Predictions of a model fitted to DFT for real and hypothetical materials (not first-principles results).

Compound	Space group	Theory	Phonon band centre [cm-1]
zinc phosphorus trisulfide (Zn2P2S6)	C2/m, #12	ML-r2SCAN+rVV10	255
AgRbAl2O(AsO4)2	Pnma, #62	ML-r2SCAN meta-GGA	402
AgMgIn2Te2Se2	C2, #5	ML-r2SCAN+rVV10	121
K4SnS4	Pnma, #62	ML-r2SCAN meta-GGA	152
Sr2Ca(BO3)2	Pc, #7	ML-r2SCAN meta-GGA	459
LiCaLaTeO6	Pc	ML-r2SCAN+U	346
KYGeS4	P21, #4	ML-r2SCAN+rVV10	200
Ga2Ge2S7	Imm2	ML-r2SCAN+rVV10	234
RhNbO4	I41md	ML-r2SCAN meta-GGA	393
lithium metagermanate (Li2GeO3)	Cmc21, #36	ML-r2SCAN+U	423
DyTeBr	Pmmn, #59	ML-r2SCAN+rVV10	104
CuNb3O8	P21/c, #14	ML-r2SCAN meta-GGA	354